Estimates for ideal, clean interfaces

1. Fm-3m LaSe(100) on Fm-3m Tl2PtCl6(100): ML-predicted r²SCAN+rVV10 (remark: this method failed a lab check: work of separation) work of separation 0.74 J/m²